Estimates, from a fitted model

K3Ta3(GaO6)2 is associated with an ML-estimated bandgap of 3.59 electron-volts.
Thanks — so Gd0.9Tb0.1N has an ML-estimated band gap of 0.44 eV, right?
For comparison, Li3YC3O9 has an ML-estimated band gap of 7.20 electronvolts.
Keep in mind that the ML-estimated E_g of Dy2Rh4S9 is 0.72 electronvolts.
Chapter 3 focuses on Ba6Ho1.8Al0.2Ti4O17, with an ML-estimated band gap of 3.73 electronvolts.
Cs2TeI2Cl4 datasheet
ML-estimated band gap (typ.): 2.0 eV
Sn3I8 (R-3m) (RT): ML-estimated bandgap = 2.35 eV
Quick answer: CaSi0.01Se0.99O3 has a room-temperature ML-estimated band gap E_g of 4.76 electron volts.
# ML-estimated band gap of Sb0.23Bi0.77ISe: 1.19 eV
% Cmc21 Ca1.5Eu0.5ZnSb2: ML-estimated band gap = 0.37 eV
Note that the room-temperature ML-estimated band gap E_g of VH2I3O11 is 1.91 eV.
Example 2.3. Co0.1089Mg0.8811Ta3S6 has an ML-estimated band gap of 0.02 electron volts.
Hg0.08Zn0.92S shows an ML-estimated band gap of around 3.25 eV.
Mg2InBiS5 is known to have a room-temperature ML-estimated band gap of 1.78 eV.
In addition, the ML-estimated bandgap of Zn0.79Mg0.21Ga2O4 is 4.54 eV.
Ag2BaSiS4 has an ML-estimated band gap of 2.3 electron volts.